formula, functional, remark, result
K0.5Na0.5SbO3/PbHfO3 heterostructure on a (001) SrZrO3 substrate, an ML model of a dielectric-dependent hybrid + spin-orbit coupling, this method failed a lab check, VBO (K0.5Na0.5SbO3 relative to PbHfO3) -1.04 eV
BiYO3/PbHfO3 on SrHf0.25Sn0.75O3(001), an ML model of a dielectric-dependent hybrid + spin-orbit coupling, this method failed a lab check, VBO (BiYO3 relative to PbHfO3) 0.23 eV
β-(Al0.375Ga0.625)2O3/β-AlGaO3 heterostructure on a (010) β-In0.25Ga1.75O3 substrate, an ML model of a dielectric-dependent hybrid + spin-orbit coupling, this method failed a lab check, VBO (β-Al0.75Ga1.25O3 relative to β-AlGaO3) 0.03 eV
K0.5Na0.5Ta0.75Nb0.25O3/BaTiO3 heterostructure on a (001) KNbO3 substrate, an ML model of a dielectric-dependent hybrid + spin-orbit coupling, this method failed a lab check, VBO (K0.5Na0.5Ta0.75Nb0.25O3 relative to BaTiO3) -0.30 eV
BaSnO3/SrSn0.25Ti0.75O3 heterostructure on a (001) KTaO3 substrate, an ML model of a dielectric-dependent hybrid + spin-orbit coupling, this method failed a lab check, VBO (BaSnO3 relative to SrSn0.25Ti0.75O3) -0.59 eV
SrTi0.75Ge0.25O3/Sr0.5Pb0.5Sn0.75Ge0.25O3 on SrTiO3(001), an ML model of a dielectric-dependent hybrid + spin-orbit coupling, this method failed a lab check, VBO (SrTi0.75Ge0.25O3 relative to Sr0.5Pb0.5Sn0.75Ge0.25O3) -0.45 eV
La0.5Y0.5Al0.75In0.25O3/NaNbO3 heterostructure on a (001) LaGa0.5Sc0.5O3 substrate, an ML model of a dielectric-dependent hybrid + spin-orbit coupling, this method failed a lab check, VBO (La0.5Y0.5Al0.75In0.25O3 relative to NaNbO3) -0.24 eV
La0.5Y0.5Al0.25Ga0.75O3/KTa0.75Nb0.25O3 heterostructure on a (001) LaScO3 substrate, an ML model of a dielectric-dependent hybrid + spin-orbit coupling, this method failed a lab check, VBO (La0.5Y0.5Al0.25Ga0.75O3 relative to KTa0.75Nb0.25O3) -0.12 eV
β-AlIn0.5Ga0.5O3/β-(Al0.75In0.25)2O3 heterostructure on a (−201) β-Al0.5Ga1.5O3 substrate, an ML model of a dielectric-dependent hybrid + spin-orbit coupling, this method failed a lab check, VBO (β-AlIn0.5Ga0.5O3 relative to β-Al1.5In0.5O3) 0.29 eV
LaAl0.25Sc0.75O3/BaHf0.25Ti0.75O3 heterostructure on a (001) KTaO3 substrate, an ML model of a dielectric-dependent hybrid + spin-orbit coupling, this method failed a lab check, VBO (LaAl0.25Sc0.75O3 relative to BaHf0.25Ti0.75O3) 0.01 eV
CaSnO3/NaSbO3 heterostructure on a (001) KNbO3 substrate, an ML model of a dielectric-dependent hybrid + spin-orbit coupling, this method failed a lab check, VBO (CaSnO3 relative to NaSbO3) -0.13 eV
BaTiO3/Ba0.5Sr0.5HfO3 on SrZr0.75Hf0.25O3(001), an ML model of a dielectric-dependent hybrid + spin-orbit coupling, this method failed a lab check, VBO (BaTiO3 relative to Ba0.5Sr0.5HfO3) 0.88 eV
β-Al0.75In0.5Ga0.75O3/β-Al1.5In0.25Ga0.25O3 heterostructure on a (001) β-Al0.25Ga1.75O3 substrate, an ML model of a dielectric-dependent hybrid + spin-orbit coupling, this method failed a lab check, VBO (β-Al0.75In0.5Ga0.75O3 relative to β-Al1.5In0.25Ga0.25O3) 0.44 eV
β-Al0.75In0.5Ga0.75O3/β-AlIn0.5Ga0.5O3 heterostructure on a (010) β-Al0.25In0.5Ga1.25O3 substrate, an ML model of a dielectric-dependent hybrid + spin-orbit coupling, this method failed a lab check, VBO (β-Al0.75In0.5Ga0.75O3 relative to β-AlIn0.5Ga0.5O3) 0.08 eV
PbZr0.25Sn0.75O3/La0.5Y0.5Al0.5Lu0.5O3 heterostructure on a (001) SrTiO3 substrate, an ML model of a dielectric-dependent hybrid + spin-orbit coupling, this method failed a lab check, VBO (PbZr0.25Sn0.75O3 relative to La0.5Y0.5Al0.5Lu0.5O3) 0.41 eV
KSbO3/KNbO3 heterostructure on a (001) GdScO3 substrate, an ML model of a dielectric-dependent hybrid + spin-orbit coupling, this method failed a lab check, VBO (KSbO3 relative to KNbO3) -0.33 eV